Surrogate-model predictions

dititanium nitride (210) on GaO2H (100)
functional: ML-r²SCAN+rVV10
remark: this method failed a lab check: work of separation
work of interfacial separation: 2.36 J/m^2